Machine-learning estimates, not calculations

La(111) on Al2SiO5(001) (andalusite structure) was studied in ML-estimated r²SCAN+rVV10 (remark: this method failed a lab check: a work of adhesion's change between two substrates), where its W$_{sep}$ equals 1.8 J/m2.

the NdZn(110) [Pm-3m]/Sr$_{2}$B$_{2}$O$_{5}$(101) [P2$_{1}$/c] interface was studied in ML-estimated r²SCAN+rVV10 (remark: this method failed a lab check: work of separation), where its W$_{sep}$ equals 1.1 J/m2.

Within ML-estimated r²SCAN+rVV10, the Ti$_{3}$O(0001) [P-31c]/NiAs(10-10) [P6$_{3}$/mmc] interface is found to have a W$_{sep}$ of 3.8 J/m2.

Within ML-estimated r²SCAN+rVV10, the Nb$_{2}$B$_{3}$(010) [Cmcm]/HfPdSn(100) [F-43m] interface (remark: this method failed a lab check: work of separation) is found to have a W$_{sep}$ of 3.1 J/m2.

P6/mmm LaZn5(11-21) on Fm-3m ThGe(100) was studied in ML-estimated r²SCAN+rVV10, where its W$_{sep}$ equals 1.9 J/m2.

Within ML-estimated r²SCAN+rVV10, the YZn(111) [Pm-3m]/SrTl(111) [Pm-3m] interface is found to have a W$_{sep}$ of 1.8 J/m2.

the TlAsS$_{2}$(001) [P2$_{1}$/c]/MgBe$_{2}$N$_{2}$(10-11) [P-3m1] interface was studied in ML-estimated r²SCAN+rVV10, where its W$_{sep}$ equals 0.5 J/m2.

Within ML-estimated r²SCAN+rVV10, the La(0001) [P6$_{3}$/mmc]/Zr$_{5}$Ge$_{3}$(10-10) [P6$_{3}$/mcm] interface is found to have a W$_{sep}$ of 2.6 J/m2.

the Fe$_{3}$O$_{4}$(100) [Fd-3m]/Co$_{2}$FeAl(100) [Fm-3m] interface was studied in ML-estimated r²SCAN+rVV10, where its W$_{sep}$ equals 3.2 J/m2.

Within ML-estimated r²SCAN+rVV10, the Pt$_{2}$B(0001) [P6$_{3}$/mmc]/GaAs(111)B [F-43m] interface (remark: this method failed a lab check: work of separation) is found to have a W$_{sep}$ of 2.6 J/m2.

the BiAlO$_{3}$(11-20) [R3c]/RbSmO$_{2}$(10-14) [R-3m] interface was studied in ML-estimated r²SCAN+rVV10, where its W$_{sep}$ equals 1.2 J/m2.

Within ML-estimated r²SCAN+rVV10, Cmcm CaTi2O4(001) on Fm-3m Cu(110) is found to have a W$_{sep}$ of 1.6 J/m2.

the TiW(100) [Fd-3m] [bcc (100)]/Si(111) [Fd-3m] interface was studied in ML-estimated r²SCAN+rVV10 (remark: this method failed a lab check: work of separation), where its W$_{sep}$ equals 4.3 J/m2.

Within ML-estimated r²SCAN+rVV10, the TiN(001)/B-terminated AlB$_{2}$(0001) interface (remark: this method has passed no lab check, and failed one on pairs that react) is found to have a W$_{sep}$ of 2.3 J/m2.

the Y$_{5}$Ge$_{3}$(0001) [P6$_{3}$/mcm]/InP(111)A [F-43m] interface was studied in ML-estimated r²SCAN+rVV10 (remark: this method failed a lab check: work of separation), where its W$_{sep}$ equals 2.3 J/m2.

Within ML-estimated r²SCAN+rVV10, the RbI(100) [Fm-3m]/AgCl(100) [Fm-3m] interface is found to have a W$_{sep}$ of 0.4 J/m2.

Within ML-estimated r²SCAN+rVV10, P63/mmc Ru(0001) on Fm-3m Al(100) is found to have a W$_{sep}$ of 4.7 J/m2.

the TlCl(110) [Pm-3m]/ZnO(11-20) [P6$_{3}$mc] interface was studied in ML-estimated r²SCAN+rVV10, where its W$_{sep}$ equals 0.6 J/m2.

P4/nmm Ta2Se(001) on P4/nmm LaOBr(001) was studied in ML-estimated r²SCAN+rVV10 (remark: this method failed a lab check: work of separation), where its W$_{sep}$ equals 0.3 J/m2.

the BaMoO$_{3}$(110) [Pm-3m]/BiOBr(001) [P4/nmm] interface was studied in ML-estimated r²SCAN+rVV10 (remark: this method failed a lab check: work of separation), where its W$_{sep}$ equals 0.5 J/m2.

Within ML-estimated r²SCAN+rVV10, Fm-3m Ag(111) on Pbcn V2C(110) is found to have a W$_{sep}$ of 2.9 J/m2.

the GaN(110) [F-43m]/Ca$_{4}$P$_{2}$O(101) [I4/mmm] interface was studied in ML-estimated r²SCAN+rVV10, where its W$_{sep}$ equals 1.4 J/m2.

Pm-3m FeCo(110) on P4/nmm LaCuOS(102) was studied in ML-estimated r²SCAN+rVV10 (remark: this method failed a lab check: work of separation), where its W$_{sep}$ equals 1.6 J/m2.

the La(001)/NbC(110) interface was studied in ML-estimated r²SCAN+rVV10 (remark: this method has passed no lab check, and failed one on pairs that react), where its W$_{sep}$ equals 3.5 J/m2.

Within ML-estimated r²SCAN+rVV10, the Ni(111)/TiB(101) interface (remark: this method has passed no lab check, and failed one on pairs that react) is found to have a W$_{sep}$ of 4 J/m2.

Within ML-estimated r²SCAN+rVV10, the MnPt(101) [P4/mmm]/CaS(100) [Fm-3m] interface (remark: this method failed a lab check: work of separation) is found to have a W$_{sep}$ of 0.9 J/m2.

the Sr$_{2}$NBr(0001) [R-3m]/InPO$_{4}$(010) [Cmcm] interface was studied in ML-estimated r²SCAN+rVV10, where its W$_{sep}$ equals 1.1 J/m2.

the LaAsTe(100) [Pnma]/NaCl(110) [Fm-3m] interface was studied in ML-estimated r²SCAN+rVV10, where its W$_{sep}$ equals 0.5 J/m2.

the Ti$_{2}$AlC(0001) [P6$_{3}$/mmc]/LaB$_{6}$(111) [Pm-3m] interface was studied in ML-estimated r²SCAN+rVV10, where its W$_{sep}$ equals 3.8 J/m2.

the Ir(111) [Fm-3m]/Cs$_{2}$S(100) [Pnma] interface was studied in ML-estimated r²SCAN+rVV10 (remark: this method failed a lab check: work of separation), where its W$_{sep}$ equals 0.8 J/m2.

Within ML-estimated r²SCAN+rVV10, the Au(100) [Fm-3m]/TiSi$_{2}$(010) [Cmcm] interface is found to have a W$_{sep}$ of 2.8 J/m2.

Within ML-estimated r²SCAN+rVV10, Fd-3m ZnCr2O4(110) on P-4m2 InGaAs2(112) [zincblende (110)] is found to have a W$_{sep}$ of 1.3 J/m2.